# Properties predicted by machine learning for materials that may not exist (not calculations)

1. Sr3CaRh in P21: ML-DFT-r2SCAN bulk elastic modulus 18.1 GPa
2. Os(0001)–1L α-In$_2$Se$_3$ (octahedral In down) interface: ML-r²SCAN+rVV10 energy per unit area to separate the interface into unrelaxed slabs 2.54 J/m²